Properties predicted by machine learning for possibly hypothetical materials.

crystal  method  remark  Φm,eff [eV]
SrV/amorphous Al₂O₃ interface  ML-r²SCAN  a learned potential made the glass; this method failed a lab check  3.26
BeHf/amorphous HfO₂ interface  ML-r²SCAN  a learned potential made the glass; this method failed a lab check  3.51